Estimates, from a fitted model

# ML-estimated C13 [gigapascals]; ML-estimated formation enthalpy [eV/atom]; ML-estimated bulk modulus K [GPa]; ML-estimated melting temperature [kelvin]; ML-estimated total thermal conductivity [W/(m K)]
Zn4Mo5 (I4/mmm, no. 139): 110 -0.02 179 1600 23.3
ScPS4: 17 -1.10 27.6 1100 3.30
Sm0.1Yb0.9: 19 -0.07 17.9 1100 1.20
SrRhAl5: 45 -0.52 79 1500 29.5
ErNb0.1V0.9S4: 34 -1.42 61 1500 1.92
Sr0.94Ba0.06IF: 23 -3.12 31.7 1100 1.33
CaBrCl: 11 -2.57 21.2 1000 1.80
Ta1.81Mn1.19: 110 -0.11 215 2200 17.5
Hg0.8Cd0.2S: 47 -0.33 54 1100 0.88
F2 (P63/mmc, no. 194): 2.3 -0.22 3.87 76 2.47
ZrSiSe4: 18 -1.03 34.9 1300 1.75